Rough figures, taken from calculations and perturbed at random

compound; case; method; binding energy (positive if they attract) (Fermi level at mid-gap) [eV]
4H-SiC; nearest-neighbor pair of a P_C substitution and F at a C site; approximate HSE06; 0.72